Machine-learning estimates for real and hypothetical materials (not simulated directly):

Task: estimate the ML-r2SCAN+rVV10 result for Ru(0001) on CdF2(110) (fluorite structure) (remark: this method failed a lab check).
Answer: interfacial cleavage energy 1.32 J/m2

Q: What does ML-r2SCAN with hybrid band edges give for an amorphous La₂O₃/Ga₂AsSb stack (remark: a learned potential made the glass; this method failed a lab check)?
A: The conduction band lineup (La₂O₃ measured from Ga₂AsSb) is 2.45 eV.